- Pm-3m LaMg(100) on F-43m CdSe(110): ML-r²SCAN+rVV10 (remark: this method failed a lab check) W$_{sep}$ 1.99 J m-2
- Ba2Sr4Pd (space group P2/m), (111) surface: ML-r²SCAN E$_{surf}$ 0.35 J m-2
- ZnSe(110) (F-43m) with a BaCO$_{3}$(001) (Pnma) overlayer: ML-r²SCAN+rVV10 with HSE06 band edges valence-band edge of BaCO$_{3}$ above that of ZnSe -0.99 eV
- SrGd$_{2}$O$_{4}$(001) (Pnma) on top of LiRhO$_{2}$(10-14) (R-3m): ML-r²SCAN+rVV10 (remark: this method failed a lab check) W$_{sep}$ 1.53 J m-2